Estimates, from a fitted model

For each compound: ML-estimated bulk modulus B [GPa]; ML-estimated enthalpy of formation [eV/atom]; ML-estimated shear modulus [GPa]
SrMn₂Pb₂: 42.1 -0.21 23
Gd5Ba6O4S7: 69 -2.66 36
LiY₀.₉₉₅Cr₀.₀₀₅SiO₄: 122 -3.36 61
Sr₃TiCu₂TeO₉: 107 -2.38 54
Sr₂P₃: 49.2 -1.04 30
Ni0.24Ti2.76Al1.1C1.8: 164 -0.80 120
Ta₀.₈Co₀.₂Y₀.₉₈: 78 -0.03 26
MgBeSn2As4: 62 -0.28 32
Al₀.₆Fe₀.₄O₂H: 136 -2.12 78
H₁.₈Fe₀.₂: 13.0 0.14 13
Cs₆CdO₄: 24.3 -1.29 9
AlNa₅Te₄: 21.0 -1.00 8
tetragonal FeGe(OK)₆ (space group P4₂/n, tetragonal): 42.7 -1.77 16
NaZnScH₆: 40.4 -0.30 29
B5Ni4 (space group C2/m): 241 -0.25 110
RbBaF₃: 38.0 -3.64 17